Rough figures, taken from calculations and perturbed at random

At the approximate HSE06 level, a nearest-neighbor pair of a fluorine atom at an interstitial site and tin replacing a gallium atom in wurtzite GaN in P63mc (remark: F_i can rearrange into a lower defect) shows a neutral binding energy of 3.33 eV.
According to approximate HSE06, the first-neighbour pair formed by substitutional In on the Hf site and Ti on the Hf sublattice in monoclinic HfO2 has a binding energy (positive if they attract) (between neutral defects) of -0.49 eV.
According to approximate HSE06, the Al_Hf-Y_Hf complex in Hf0.5Zr0.5O2 in hafnia's polar orthorhombic form, with Hf and Zr in alternate (001) planes has a binding energy (positive if they attract) (Al_Hf(-1) + Y_Hf(-1) → Al_Hf–Y_Hf(-2)) of -0.27 eV.
According to approximate HSE06, the Cl_O-N_O pair in monoclinic ZrO2 in P21/c has a binding energy (Fermi level at the conduction band's bottom) of 0.07 eV.